Estimates for ideal, clean interfaces

estimated r2SCAN+rVV10 gives a CoSn(0001) [P6/mmm]/Na<sub>3</sub>Sb(0001) [P6<sub>3</sub>/mmc] stack (remark: this method failed a lab check: work of separation) a work of interfacial separation of 1.1 J/m².
estimated r2SCAN+rVV10 predicts that a NbP(101) [I4<sub>1</sub>md]/In(110) [I4/mmm] stack has a work of interfacial separation of 2 J/m².
estimated r2SCAN+rVV10 predicts that a NaErS<sub>2</sub>(0001) [R-3m]/Ta<sub>3</sub>N<sub>5</sub>(001) [Cmcm] stack has a work of interfacial separation of 1.1 J/m².
estimated r2SCAN+rVV10 predicts that a TbMg(100) [Pm-3m]/W<sub>2</sub>B(101) [I4/mcm] stack has a work of interfacial separation of 3.8 J/m².
estimated r2SCAN+rVV10 predicts that a ZrS<sub>3</sub>(001) [P2<sub>1</sub>/m]/NiSi<sub>3</sub>P<sub>4</sub>(102) [I-42m] stack has a work of interfacial separation of 0.3 J/m².
estimated r2SCAN+rVV10 gives Pm-3m TiTc(100) on I41md NbP(101) a work of interfacial separation of 5.4 J/m².
estimated r2SCAN+rVV10 gives Ca-terminated orthorhombic perovskite-structured CaTiO<sub>3</sub>(010) with a Ba(110) overlayer (remark: this method failed a lab check: a work of adhesion's change between two substrates) a work of separation (WoS) of 0.5 J/m².
estimated r2SCAN+rVV10 predicts that a Ti<sub>5</sub>Te<sub>4</sub>(100) [I4/m]/Au(111) [Fm-3m] stack has a work of interfacial separation of 0.9 J/m².
estimated r2SCAN+rVV10 predicts that a Li(100) [Im-3m]/ZrOS(100) [P2<sub>1</sub>3] stack (remark: this method failed a lab check: work of separation) has a work of interfacial separation of 2.1 J/m².
estimated r2SCAN+rVV10 predicts that P63mc MoN(10-11) on Pm-3m ZrRh3(110) has a work of interfacial separation of 3.8 J/m².
estimated r2SCAN+rVV10 gives an YSi<sub>2</sub>(001) [I4<sub>1</sub>/amd]/Ag<sub>3</sub>Sn(100) [Pmmn] stack a work of interfacial separation of 1.6 J/m².
estimated r2SCAN+rVV10 gives a ScPd<sub>3</sub>(110) [Pm-3m]/Ti<sub>3</sub>B<sub>4</sub>(001) [Immm] stack a work of interfacial separation of 3.7 J/m².
estimated r2SCAN+rVV10 gives MnP-structured IrSi(011) with a Fe(110) overlayer (remark: this method has passed no lab check, and failed one on pairs that react) a work of separation (WoS) of 3.6 J/m².
estimated r2SCAN+rVV10 predicts that a Mo(100) [Im-3m]/RuAs<sub>2</sub>(101) [Pnnm] stack (remark: this method failed a lab check: work of separation) has a work of interfacial separation of 4.2 J/m².
estimated r2SCAN+rVV10 gives an YSb(100) [Fm-3m]/HfRu(100) [Pm-3m] stack a work of interfacial separation of 2.7 J/m².
estimated r2SCAN+rVV10 gives zircon-structured ScPO<sub>4</sub>(100) with a Be(0001) overlayer (remark: this method failed a lab check: a work of adhesion's change between two substrates) a work of separation (WoS) of 0.5 J/m².
estimated r2SCAN+rVV10 gives rock salt-structured TiC(001) with an Os(0001) overlayer (remark: this method has passed no lab check, and failed one on pairs that react) a work of separation (WoS) of 3.7 J/m².
estimated r2SCAN+rVV10 predicts that a NbAs(001) [I4<sub>1</sub>md]/NbAs<sub>2</sub>(20-1) [C2/m] stack has a work of interfacial separation of 3.9 J/m².
estimated r2SCAN+rVV10 gives Al-terminated 211 MAX-structured V<sub>2</sub>AlC(0001) with a Mg(0001) overlayer (remark: this method has passed no lab check, and failed one on pairs that react) a work of separation (WoS) of 1.7 J/m².
estimated r2SCAN+rVV10 gives a TbZn(110) [Pm-3m]/Co<sub>2</sub>FeAl(110) [Fm-3m] stack a work of interfacial separation of 3.2 J/m².
estimated r2SCAN+rVV10 gives Pm-3m LaZn(100) on F-43m CdTe(110) (remark: this method failed a lab check: work of separation) a work of interfacial separation of 1.6 J/m².
estimated r2SCAN+rVV10 gives a Pd<sub>3</sub>Te<sub>2</sub>(021) [Cmcm]/TaAs(103) [I4<sub>1</sub>md] stack a work of interfacial separation of 1.8 J/m².
estimated r2SCAN+rVV10 gives a SrZrO<sub>3</sub>(110) [Pm-3m]/HoAuSn(110) [F-43m] stack a work of interfacial separation of 1.6 J/m².
estimated r2SCAN+rVV10 predicts that a Zn(10-10) [P6<sub>3</sub>/mmc]/CaHCl(001) [P4/nmm] stack (remark: this method failed a lab check: work of separation) has a work of interfacial separation of 0.3 J/m².
estimated r2SCAN+rVV10 predicts that a LaH<sub>2</sub>(110) [Fm-3m]/KErS<sub>2</sub>(0001) [R-3m] stack (remark: this method failed a lab check: work of separation) has a work of interfacial separation of 0.6 J/m².
estimated r2SCAN+rVV10 predicts that a VB<sub>2</sub>(10-11) [P6/mmm]/As<sub>2</sub>Te<sub>3</sub>(100) [C2/m] stack (remark: this method failed a lab check: work of separation) has a work of interfacial separation of 0.6 J/m².
estimated r2SCAN+rVV10 gives an AuZn(110) [Pm-3m]/Ti<sub>2</sub>AlN(0001) [P6<sub>3</sub>/mmc] stack a work of interfacial separation of 4.2 J/m².
estimated r2SCAN+rVV10 predicts that P21/c Pd7Se2(10-1) on I4/mmm NbPd3(001) has a work of interfacial separation of 4.5 J/m².
estimated r2SCAN+rVV10 predicts that Fm-3m NaCl(110) on Cmc21 Ge2ON2(110) has a work of interfacial separation of 0.7 J/m².
estimated r2SCAN+rVV10 gives a ZnO(10-10) [P6<sub>3</sub>mc]/ZrO<sub>2</sub>(001) [P4<sub>2</sub>/nmc] stack a work of interfacial separation of 1.4 J/m².
estimated r2SCAN+rVV10 gives an YGe<sub>3</sub>(021) [Cmcm]/TlBr(110) [Pm-3m] stack (remark: this method failed a lab check: work of separation) a work of interfacial separation of 0.6 J/m².
estimated r2SCAN+rVV10 predicts that P-3m1 TiS2(0001) on P63/mmc MgMoN2(0001) has a work of interfacial separation of 2 J/m².